Values estimated by a neural network

Formula & Space group & Functional & Remark & Result \\
\hline
LiCuFeSnS4 & I-4, no. 82 & ML-GW (G0W0 from HSE06) & - & predicted energy gap 1.69 eV \\
indium-arsenic-selenium-sulfur glass (44 at.% In, 12 at.% As, 14 at.% Se and 30 at.% S) & - & ML-r2SCAN+rVV10 & a learned potential made the glass & gravimetric density 5.31 g/cm3 \\